* cubic ordered In0.25Ga0.75P [P-43m]: ML-HSE06 predicted VBM–CBM gap 2.10 eV
* Si/Zn0.1875Cd0.8125S on Si(110): ML-HSE06 + spin-orbit coupling (remark: this method failed a lab check) VBO (Si − Zn0.1875Cd0.8125S) 1.02 eV
* Y(0001) bonded to LiTaO3(11−20) (lithium niobate structure): ML-r²SCAN+rVV10 (remark: this method failed a lab check) work of separation W_sep 2.50 J m⁻²
* monoclinic Ba2BN2Br [C2/c]: ML-HSE06 ε∞ 3.56
* R-3m Ba3P2O8(0001) covered by Cmcm InI(010): ML-r²SCAN+rVV10 with HSE06 band edges VBO (InI − Ba3P2O8) 1.80 eV
* Al0.25Ga0.75As0.6875P0.3125/InxGa1−xP (x = 0.375) heterojunction, (001) orientation, at the in-plane lattice constant of In0.125Al0.875As: ML-HSE06 + spin-orbit coupling (remark: this method failed a lab check) VBO (Al0.25Ga0.75As0.6875P0.3125 − In0.375Ga0.625P) 0.19 eV
* body-centered cubic Nb, dilute Mo dopant: ML-r²SCAN enthalpy of solution from the pure element -0.27 eV
* AlSb/HgxCd1−xS (x = 0.0625) heterojunction, (001) orientation, at the in-plane lattice constant of Al0.3125Ga0.6875Sb: ML-HSE06 + spin-orbit coupling (remark: this method failed a lab check) VBO (AlSb − Hg0.0625Cd0.9375S) 1.38 eV
* PaFe2Ge2 [I4/mmm]: ML-r²SCAN (remark: without LO-TO splitting) highest-frequency Γ mode without LO–TO splitting 265 1/cm
* tetragonal MgBaPF(102) surface [P4/nmm], from the bulk band edges: ML-HSE06 ionization potential 4.18 eV
* cubic PbCuMg [F-43m]: ML-r²SCAN average linear thermal expansion coefficient at 300 K 17.8 ppm/°C
* Sr on BeTe(110): ML-r²SCAN γ_int -2.89 J m⁻²
* tetragonal Au3MgCa3 [P4/mmm]: ML-r²SCAN plasma frequency 4.59 eV
* La–Si–Ti–O glass (26 at.% La, 9.8 at.% Si, 1.9 at.% Ti and 62.3 at.% O): ML-HSE06 (remark: a learned potential made the glass) predicted energy gap including band tails 5.17 eV
* Y2AlTeRu3 [Fmmm]: ML-r²SCAN+rVV10 B0 120 GPa
* Bi2FeCrO6 [R3], Fe and Bi on each other's sites, charge: 0: ML-r²SCAN+U energy cost of swapping two nearby atoms 2.33 eV
* tetragonal Pd2ThGe2 [I4/mmm]: ML-r²SCAN bulk resistivity at room temperature 22.9 μΩ cm
* rhombohedral Bi2In9YNa12S24 [R3m]: ML-r²SCAN and r²SCAN+rVV10 ε∞ 5.98
* Ce6ScZn3Pb2 [R3]: ML-r²SCAN bulk resistivity at room temperature 171 μΩ cm
* Pm-3m MgPd(110)/Fm-3m CrN(100) stack: ML-r²SCAN+rVV10 (remark: this method failed a lab check) work of separation W_sep 1.74 J m⁻²
* In0.5625Al0.0625Ga0.375As/Al0.25Ga0.75As0.4375Sb0.5625 heterojunction, (001) orientation, at the in-plane lattice constant of InP: ML-HSE06 + spin-orbit coupling (remark: this method failed a lab check) VBO (In0.5625Al0.0625Ga0.375As − Al0.25Ga0.75As0.4375Sb0.5625) -0.36 eV
* monoclinic Al2Ca3As4 [C2/c], H_{i}, in the growth that favours it most: ML-r²SCAN with HSE06 band edges (remark: further charges may be stable) defect formation energy with EF halfway between the VBM and CBM 1.07 eV
* rhombohedral Ti3O [R-3c]: ML-r²SCAN average linear thermal expansion coefficient at 300 K 7.1 ppm/°C
* triclinic Ho2Sc2Te3Ir2S6 [P-1]: ML-r²SCAN (remark: 4f levels left out) predicted VBM–CBM gap 1.01 eV
* BSe glass (atomic ratio B:Se = 39:61): ML-r²SCAN (remark: a learned potential made the glass) εs 7.23
* SnMoS2 [P63/mmc], Mo and Sn on each other's sites, charge: 0: ML-r²SCAN energy cost of swapping two nearby atoms 5.50 eV
* Ga12As4Se9S3 [Pmn21], temperature: 300: ML-r²SCAN+rVV10 isotope-pure κph at T = 300 K, averaged over directions (BTE, r2SCAN) 6.3 W/m-K
* rhombohedral SbF3(0001) surface [R-3c], from the bulk band edges: ML-r²SCAN ionization potential 6.93 eV
* triclinic KNa4Ba4As4O16F [P1]: ML-r²SCAN, quasi-harmonic to first order αV/3 at 300 K (r2SCAN) 18.7 ppm/°C
* SnBrF [P4/nmm]: ML-r²SCAN average electron effective mass 0.42 m0
* Sn–W–Zr–O glass (23 at.% Sn, 5.7 at.% W, 2.8 at.% Zr and 68.6 at.% O): ML-r²SCAN (remark: a learned potential made the glass) εs 14.9
* trigonal InPO4 [P3_121]: ML-DD-r²SCANH predicted VBM–CBM gap 7.27 eV